La4Bi3Se (P2/c) was studied in ML-r2SCAN, where its K_0 equals 55 GPa.
Within ML-r2SCAN, La5RuGe2 (Pbam) is found to have a K_0 of 53 GPa.